Estimated by a model fitted to DFT

estimated HSE06 run on 4H-SiC, nearest-neighbor pair of Ti substituting for Si and a Ta atom occupying a Si site finished: pair binding energy for a Fermi level at the valence band's top = 0.18 eV
ML-HSE06 run on alpha-quartz SiO2, first-neighbour pair formed by an empty O lattice site and interstitial H finished: binding energy (positive if they attract) (v_O(0) + H_i(-1) → v_O–H_i(-1)) = 0.18 eV
ML-estimated HSE06 run on wurtzite AlN in P63mc, complex of As substituting for N and S replacing a N atom finished: binding energy at E_F = the conduction band's bottom = 0.08 eV
ML-HSE06 run on β-Ga2O3 in C2/m, Te on O's site next to interstitial Na finished: binding energy (Fermi level at mid-gap) = 0.2 eV